Co2W3In (P-3m1, trigonal) was studied in ML-r²SCAN, where its lowest plasmon frequency equals 18.9 eV.